Formula; Symmetry; Case; Method; Remark; Result
InSe(0001) (P-6m2)/Rb₂TeCl₆(111) (Fm-3m) junction; -; -; ML-r2SCAN+rVV10; this method failed a lab check; work of separation 0.2 J/m²
interface of In₀.₈₇₅Ga₀.₁₂₅As₀.₄₃₇₅P₀.₅₆₂₅ with InAs₀.₁₂₅P₀.₈₇₅ on a (001) InAs₀.₉₃₇₅P₀.₀₆₂₅ substrate; -; -; ML-HSE06 + SOC; this method failed a lab check; hole barrier from the first layer into the second 0.1 eV
Ga₇Se₁₀; R32; F-for-Se substitution; ML-HSE06 hybrid DFT; further charges may be stable; transition level above valence band (+1/0) 1.5 eV
IrO₂(100) (P4₂/mnm) on a K₂O(111) (Fm-3m) substrate; -; -; ML-r2SCAN+rVV10 with HSE06 band edges; this method failed a lab check; electron barrier 2.5 eV
MnGeTe3; C2/m; -; ML-r2SCAN meta-GGA; -; bulk modulus 20 GPa
Co₂₁Zr₆SiB₇; Pmm2; -; ML-r2SCAN meta-GGA; -; predicted band gap 0.0 eV
interface of In₀.₈₇₅Ga₀.₁₂₅As with Zn₀.₉₃₇₅Mg₀.₀₆₂₅S₀.₇₅Te₀.₂₅ on a (001) GaAs substrate; -; -; ML-HSE06 + SOC; this method failed a lab check; hole barrier from the first layer into the second 1.0 eV
TiEr₂O₅; Pnma; -; ML-r2SCAN meta-GGA; without LO-TO splitting; highest zone-center phonon frequency 852 cm⁻¹